{"formula": "amorphous Ru64Nb23B13", "xc": "ML-r2SCAN", "remark": "a learned potential made the glass", "ρ [g/cm3]": 9.43}
{"formula": "amorphous La45Si39P16 oxide", "xc": "ML-r²SCAN+rVV10", "remark": "a learned potential made the glass", "ρ [g/cm3]": 4.44}
{"formula": "silicon calcium strontium boron oxynitride glass (Ca/(Si+Ca+Sr+B) = 0.21, Sr/(Si+Ca+Sr+B) = 0.2, B/(Si+Ca+Sr+B) = 0.15, N/(N+O) = 0.28)", "xc": "ML-r²SCAN+rVV10", "remark": "a learned potential made the glass", "ρ [g/cm3]": 3.12}
{"formula": "Y₀.₅₄Nb₀.₄₁Ti₀.₀₅O₁.₉₄ glass", "xc": "ML-r²SCAN+rVV10", "remark": "a learned potential made the glass", "ρ [g/cm3]": 5.07}
{"formula": "silicon aluminum oxynitride glass (Al/(Si+Al) = 0.32, N/(N+O) = 0.61)", "xc": "ML-r²SCAN+rVV10", "remark": "a learned potential made the glass", "ρ [g/cm3]": 2.95}
{"formula": "Te₀.₆₈Ge₀.₂₈S₀.₀₄ glass", "xc": "ML-r²SCAN+rVV10", "remark": "a learned potential made the glass", "ρ [g/cm3]": 5.28}
{"formula": "amorphous Hf85Ti9Nb6 oxide", "xc": "ML-r²SCAN+rVV10", "remark": "a learned potential made the glass", "ρ [g/cm3]": 8.76}
{"formula": "Al₀.₇Li₀.₁₅Ti₀.₁₅O₁.₄₃ glass", "xc": "ML-r²SCAN+rVV10", "remark": "a learned potential made the glass", "ρ [g/cm3]": 3.13}
{"formula": "Te₀.₆₆As₀.₂₉P₀.₀₅ glass", "xc": "ML-r²SCAN+rVV10", "remark": "a learned potential made the glass", "ρ [g/cm3]": 5.39}
{"formula": "amorphous Zr47N42Pd11", "xc": "ML-r2SCAN", "remark": "a learned potential made the glass", "ρ [g/cm3]": 6.84}
{"formula": "S₀.₇₁Al₀.₂₉ glass", "xc": "ML-r²SCAN+rVV10", "remark": "a learned potential made the glass", "ρ [g/cm3]": 2.36}
{"formula": "gallium barium oxynitride glass (Ba/(Ga+Ba) = 0.06, N/(N+O) = 0.62)", "xc": "ML-r²SCAN+rVV10", "remark": "a learned potential made the glass", "ρ [g/cm3]": 5.39}
{"formula": "Ti₀.₅₄Mg₀.₂₆In₀.₁₁Ga₀.₀₉O₁.₆₄ glass", "xc": "ML-r²SCAN+rVV10", "remark": "a learned potential made the glass", "ρ [g/cm3]": 4.22}
{"formula": "silicon gallium hafnium oxynitride glass (Ga/(Si+Ga+Hf) = 0.24, Hf/(Si+Ga+Hf) = 0.15, N/(N+O) = 0.5)", "xc": "ML-r²SCAN+rVV10", "remark": "a learned potential made the glass", "ρ [g/cm3]": 4.46}
{"formula": "Al₀.₉₁Nb₀.₀₉O₁.₅₉ glass", "xc": "ML-r²SCAN+rVV10", "remark": "a learned potential made the glass", "ρ [g/cm3]": 3.44}
{"formula": "Ti₀.₃₆Al₀.₃₄Hf₀.₂₂Sc₀.₀₈O₁.₇₉ glass", "xc": "ML-r²SCAN+rVV10", "remark": "a learned potential made the glass", "ρ [g/cm3]": 5.15}
{"formula": "amorphous Mg44Zr33Cu23 oxide", "xc": "ML-r²SCAN+rVV10", "remark": "a learned potential made the glass", "ρ [g/cm3]": 4.59}
{"formula": "Zn₀.₅₉Si₀.₂₆W₀.₁₅O₁.₅₆ glass", "xc": "ML-r²SCAN+rVV10", "remark": "a learned potential made the glass", "ρ [g/cm3]": 4.93}
{"formula": "Si₀.₃Se₀.₂₉Y₀.₂₆S₀.₁₅ glass", "xc": "ML-r²SCAN+rVV10", "remark": "a learned potential made the glass", "ρ [g/cm3]": 4.23}
{"formula": "Al₀.₇₂Ba₀.₁₆Nb₀.₁₂O₁.₅₄ glass", "xc": "ML-r²SCAN+rVV10", "remark": "a learned potential made the glass", "ρ [g/cm3]": 3.79}
{"formula": "Hf₀.₆Al₀.₃Ge₀.₁O₁.₈₅ glass", "xc": "ML-r²SCAN+rVV10", "remark": "a learned potential made the glass", "ρ [g/cm3]": 7.48}
{"formula": "hafnium yttrium oxynitride glass (Y/(Hf+Y) = 0.48, N/(N+O) = 0.5)", "xc": "ML-r²SCAN+rVV10", "remark": "a learned potential made the glass", "ρ [g/cm3]": 7.54}
{"formula": "amorphous Al92B8 oxynitride with 13% N", "xc": "ML-r²SCAN+rVV10", "remark": "a learned potential made the glass", "ρ [g/cm3]": 3.06}
{"formula": "Se₀.₆₈Ge₀.₂₂Te₀.₁ glass", "xc": "ML-r²SCAN+rVV10", "remark": "a learned potential made the glass", "ρ [g/cm3]": 4.33}